A fitted model's guesses for known or invented materials (not calculations)

| Compound | Space group | Theory | ω_p,min [eV] |
|---|---|---|---|
| Sr2Pd4AuSn3 | P-4m2 | ML-DFT-r2SCAN | 3.63 |